Machine-learning estimates, not calculations

{"compound": "TiO2", "space_group": "P42/mnm", "system": "Cl migration by the vacancy mechanism, rutile, on O's site, paired with a vacancy of O, charge +1", "method": "surrogate HSE06 hybrid DFT", "migration barrier [eV]": 2.75}
{"compound": "tetragonal SrTiO3", "space_group": "I4/mcm, No. 140", "system": "interstitial Bi (Bi_{i}) diffusion, +3 charge state", "method": "estimated HSE06 hybrid DFT", "migration barrier [eV]": 1.42}
{"compound": "WC-type TaN", "space_group": "P-6m2, No. 187", "system": "vacancy-mediated Ge diffusion on the N sublattice", "method": "ML-predicted r2SCAN meta-GGA", "migration barrier [eV]": 5.17}
{"compound": "tetragonal SnO", "space_group": "P4/nmm, No. 129", "system": "interstitial Ge (Ge_{i}) diffusion, +2 charge state", "method": "ML-predicted r2SCAN meta-GGA", "migration barrier [eV]": 0.94}
{"compound": "orthorhombic YF3", "space_group": "Pnma, No. 62", "system": "vacancy-mediated As diffusion on the F sublattice, -1 charge state", "method": "estimated r2SCAN meta-GGA", "migration barrier [eV]": 2.19}
{"compound": "wurtzite AlN", "space_group": "P6_3mc, No. 186", "system": "interstitial As (As_{i}) diffusion, +1 charge state", "method": "ML-predicted r2SCAN meta-GGA", "migration barrier [eV]": 1.13}
{"compound": "GaN", "space_group": "P63mc", "system": "F migration by the interstitial mechanism, wurtzite, charge +1", "method": "estimated HSE06 hybrid DFT", "migration barrier [eV]": 2.38}
{"compound": "zinc-blende CdTe", "space_group": "F-43m, No. 216", "system": "vacancy-mediated Sn diffusion on the Cd sublattice, neutral", "method": "ML-predicted r2SCAN meta-GGA", "migration barrier [eV]": 1.48}
{"compound": "corundum Al2O3", "space_group": "R-3c, No. 167", "system": "vacancy-mediated Ta diffusion on the Al sublattice, -1 charge state", "method": "ML-r2SCAN meta-GGA", "migration barrier [eV]": 2.75}
{"compound": "wurtzite BeO", "space_group": "P6_3mc, No. 186", "system": "interstitial N (N_{i}) diffusion, +1 charge state", "method": "surrogate r2SCAN meta-GGA", "migration barrier [eV]": 2.27}
{"compound": "rhombohedral YOF", "space_group": "R-3m, No. 166", "system": "interstitial W (W_{i}) diffusion, +6 charge state", "method": "ML-predicted r2SCAN meta-GGA", "migration barrier [eV]": 2.47}
{"compound": "Ge", "space_group": "Fd-3m", "system": "I migration by the interstitial mechanism, diamond-cubic, charge -1", "method": "ML-predicted r2SCAN meta-GGA", "migration barrier [eV]": 1.31}
{"compound": "Y3Al5O12", "space_group": "Ia-3d", "system": "Ge migration by the interstitial mechanism, garnet, charge +4", "method": "ML-r2SCAN meta-GGA", "migration barrier [eV]": 1.47}
{"compound": "InP", "space_group": "F-43m", "system": "Pt migration by the interstitial mechanism, zinc-blende, charge 0", "method": "surrogate HSE06 hybrid DFT", "migration barrier [eV]": 0.73}
{"compound": "ZnTe", "space_group": "F-43m", "system": "Ti migration by the interstitial mechanism, zinc-blende, charge +3", "method": "ML-r2SCAN meta-GGA", "migration barrier [eV]": 1.16}
{"compound": "Si", "space_group": "Fd-3m", "system": "Sr migration by the vacancy mechanism, diamond-cubic, on Si's site, paired with a vacancy of Si, charge 0", "method": "estimated r2SCAN meta-GGA", "migration barrier [eV]": 2.59}
{"compound": "bixbyite Y2O3", "space_group": "Ia-3, No. 206", "system": "interstitial Nb (Nb_{i}) diffusion, +3 charge state", "method": "surrogate r2SCAN meta-GGA", "migration barrier [eV]": 2.1}
{"compound": "zinc-blende GaSb", "space_group": "F-43m, No. 216", "system": "vacancy-mediated Ti diffusion on the Ga sublattice, -1 charge state", "method": "surrogate r2SCAN meta-GGA", "migration barrier [eV]": 1.71}
{"compound": "tetragonal ZrO2", "space_group": "P4_2/nmc, No. 137", "system": "interstitial Ti (Ti_{i}) diffusion, +4 charge state", "method": "ML-predicted r2SCAN meta-GGA", "migration barrier [eV]": 2.61}
{"compound": "3C-SiC", "space_group": "F-43m, No. 216", "system": "interstitial Zr (Zr_{i}) diffusion, neutral", "method": "estimated r2SCAN meta-GGA", "migration barrier [eV]": 1.86}
{"compound": "rock-salt TiN", "space_group": "Fm-3m, No. 225", "system": "vacancy-mediated Al diffusion on the N sublattice", "method": "estimated r2SCAN meta-GGA", "migration barrier [eV]": 4.01}
{"compound": "zinc-blende GaP", "space_group": "F-43m, No. 216", "system": "interstitial Be (Be_{i}) diffusion, neutral", "method": "estimated HSE06 hybrid DFT", "migration barrier [eV]": 0.87}
{"compound": "cuprite Cu2O", "space_group": "Pn-3m, No. 224", "system": "interstitial Ge (Ge_{i}) diffusion, +2 charge state", "method": "ML-r2SCAN meta-GGA", "migration barrier [eV]": 0.61}
{"compound": "ZnO", "space_group": "P63mc", "system": "Ge migration by the vacancy mechanism, wurtzite, on Zn's site, paired with a vacancy of Zn, charge 0", "method": "ML-r2SCAN meta-GGA", "migration barrier [eV]": 1.74}